Estimated by a model fitted to DFT

compound & space group & system & functional & result \\
\hline
HfO2 & Pca21 & Be on Hf's site next to interstitial Be & ML-HSE06 & binding energy in the neutral charge state 8.24 eV \\
4H-SiC & P63mc & first-neighbour pair formed by a single Mg atom replacing C and a single Ti atom replacing Si & ML-HSE06 & energy gain upon Mg_C(+2) + Ti_Si(0) → Mg_C–Ti_Si(+2) 0.97 eV \\